Ba4CaLa3Ni8Sb8 (Pmmm)
functional: ML-r2SCAN+rVV10
enthalpy of formation: -0.83 eV atom⁻¹

amorphous Ta2Zr2O9 on monolayer WS2
functional: ML-r2SCAN with hybrid band edges
remark: a learned potential made the glass; this method failed a lab check
barrier height for electrons going from WS2 to Ta2Zr2O9: 0.97 eV

amorphous Ge47P53
functional: ML-r2SCAN+rVV10
remark: a learned potential made the glass
density ρ: 3.92 g/cm^3

Ga20Si4P15 (I-4m2)
functional: ML-r²SCAN
predicted Eg: 0.00 eV

Ba7Bi3IrPt2 (Imm2), pair of Pt_Bi and Bi_Pt antisite defects, charge: 0
functional: ML-r²SCAN
ΔE for site exchange of a nearby atom pair: 1.23 eV

LaSmAl2O6 (Pmn2_1)
functional: ML-r²SCAN
electron effective mass: 1.06 m0

Rh2EuO4 (Imma)
functional: ML-r2SCAN+U
remark: without LO-TO splitting
ω_max(Γ): 609 1/cm

amorphous Sb35As26Ca39
functional: ML-r2SCAN with HSE06's shift
remark: a learned potential made the glass; this method failed a lab check
predicted Tauc gap energy ET: 1.25 eV

WN (0001) contact to MgGeP2 (100)
functional: ML-r2SCAN+rVV10 with HSE06 band edges
remark: this method failed a lab check
n-type Schottky barrier height: 1.17 eV

Sr3LaScN4(100) surface (Cm), from the bulk band edges
functional: ML-HSE
ionization potential (IP): 2.34 eV

Mn6RuRh(110) surface (Pm-3)
functional: ML-r²SCAN
surface energy: 2.02 J m-2

WF6 (Pnma)
functional: ML-r2SCAN+rVV10
hole effective mass: 17.9 m0

ZrMo6S8(110) surface (P-1)
functional: an ML model of the study of adsorption in HSE06 (starting from r2SCAN+rVV10's structures)
E_ads(S) from HSE06: -0.32 eV

Bi (0001) in contact with LiCl (001)
functional: ML-r2SCAN+rVV10
remark: this method failed a lab check
work of separation (WoS): 0.20 J m-2

Pd6CuZn2 (P-6m2), (10-12) surface
functional: ML-r²SCAN
workfunction: 4.79 eV

K2Cd3GeAs4 (Ibam)
functional: ML-r²SCAN
ion-clamped dielectric constant (r²SCAN): 9.7

amorphous Si45Fe29P26 oxide
functional: ML-r²SCAN
remark: a learned potential made the glass
static dielectric constant ε0: 5.62

amorphous Sb66Al17Ga17 oxide
functional: ML-r²SCAN
remark: a learned potential made the glass
static dielectric constant ε0: 13.0

1L PtTe2/Y (0001) interface
functional: ML-r2SCAN+rVV10
unrelaxed W_sep: 2.14 J m-2

Cu2Bi3I2(11-23) surface (R-3m)
functional: ML-r²SCAN
workfunction: 4.49 eV

MgIn2GeAs4 (I-4)
functional: ML-G0W0 with spin-orbit coupling
predicted Eg: 0.86 eV

C10H8N2O2S(110) surface (P-1), from the bulk band edges
functional: ML-r²SCAN
ionization potential (IP): 5.61 eV

LiBa2AgSb2 (P-6m2)
functional: ML-r2SCAN+rVV10
hole effective mass: 0.244 m0

KGa3Sn3C4N4 (P4_2)
functional: ML-r²SCAN
predicted Eg: 1.41 eV